ML-r²SCAN+rVV10 gives a neutral Sn vacancy defect in tetragonal SnMgCu₂Te₄ [No. 121] (Sn-rich chemical potentials) a change of net moment of 0.01 μB. ML-r2SCAN meta-GGA gives a neutral Ge vacancy defect in orthorhombic Cu₃Ge₃Sb₄P₂ [No. 35] (Ge-rich chemical potentials) a change of net moment of 0.00 μB. ML-r2SCAN meta-GGA gives a neutral S vacancy in Bi2Te2S [P63mc] (S-rich) a change of net moment of 0.00 μB. ML-r²SCAN+rVV10 predicts that a neutral As vacancy defect in orthorhombic ordered In₀.₂Ga₀.₈As [No. 44] (As-rich chemical potentials) has a change of net moment of 0.93 μB. ML-r2SCAN meta-GGA gives a neutral I vacancy defect in orthorhombic K₂RbOI [No. 26] (I-rich chemical potentials) a change of net moment of 0.99 μB. ML-r2SCAN meta-GGA predicts that a neutral Mo vacancy defect in rhombohedral Mo₁₅S₁₉ [No. 166] (Mo-rich chemical potentials) has a change of net moment of 0.01 μB. ML-r²SCAN+rVV10 gives a neutral Se vacancy defect in orthorhombic In₄Sr₅O₄Se₇ [No. 44] (Se-rich chemical potentials) a change of net moment of 0.00 μB. ML-r2SCAN meta-GGA gives a neutral Gd vacancy defect in tetragonal Dy₂GdLaO₆ [No. 84] (Gd-rich chemical potentials) (remark: 4f moments left out) a change of net moment of 4.92 μB. ML-r2SCAN meta-GGA gives a neutral Sc vacancy defect in orthorhombic Pd₉Ni₃Sc₃Mg [No. 20] (Sc-rich chemical potentials) a change of net moment of 0.36 μB. ML-r2SCAN meta-GGA gives a neutral Zn vacancy defect in tetragonal Ni₂ZnP₂ [No. 139] (Zn-rich chemical potentials) a change of net moment of -0.01 μB. ML-r2SCAN meta-GGA predicts that a neutral N vacancy defect in monoclinic La₇Sr₂SiS₃N₄ [No. 8] (N-rich chemical potentials) has a change of net moment of 0.00 μB. ML-r2SCAN meta-GGA gives a neutral Pd vacancy defect in orthorhombic Pd₃Sc₂Si₂ [No. 55] (Pd-rich chemical potentials) a change of net moment of 0.00 μB. ML-r2SCAN meta-GGA gives a neutral La vacancy in La4Co3O9 [Pnma] (La-rich) a change of net moment of 1.09 μB. ML-r2SCAN meta-GGA gives a neutral Si vacancy defect in tetragonal Y₂Si₃O₃N₄ [No. 113] (Si-rich chemical potentials) a change of net moment of 0.01 μB. ML-r²SCAN+rVV10 gives a neutral Se vacancy defect in hexagonal ordered GeSe₁.₅Te₀.₅ [No. 187] (Se-rich chemical potentials) a change of net moment of 0.00 μB. ML-r2SCAN meta-GGA gives a neutral Si vacancy defect in tetragonal Y₃Co₃Cu₅Si₉Ir₃ [No. 107] (Si-rich chemical potentials) a change of net moment of 0.01 μB. ML-r2SCAN meta-GGA predicts that a neutral O vacancy defect in monoclinic RbCO₂N₄ [No. 15] (O-rich chemical potentials) has a change of net moment of -0.03 μB. ML-r²SCAN+U+rVV10 predicts that a neutral vanadium vacancy defect in tetragonal TaO₅V [No. 85] (V-rich chemical potentials) has a change of net moment of 0.99 μB. ML-r2SCAN meta-GGA gives a neutral Se vacancy defect in orthorhombic CdCo₂SiSe₄ [No. 31] (Se-rich chemical potentials) a change of net moment of 0.01 μB. ML-r²SCAN+rVV10 gives a neutral Sn vacancy in SnZn7Te8 [R3m] (Sn-rich) a change of net moment of 0.01 μB. ML-r2SCAN meta-GGA predicts that a neutral Ir vacancy defect in cubic IrSb₂ [No. 205] (Ir-rich chemical potentials) has a change of net moment of 0.00 μB. ML-r2SCAN meta-GGA predicts that a neutral Mn vacancy defect in cubic Mn₃Si [No. 223] (Mn-rich chemical potentials) has a change of net moment of 3.11 μB. ML-r2SCAN meta-GGA predicts that a neutral Ni vacancy defect in orthorhombic Sn₃Ni₂Y₅ [No. 63] (Ni-rich chemical potentials) has a change of net moment of 0.00 μB. ML-r2SCAN meta-GGA gives a neutral Mg vacancy defect in orthorhombic W₂Mg [No. 70] (Mg-rich chemical potentials) a change of net moment of -0.01 μB.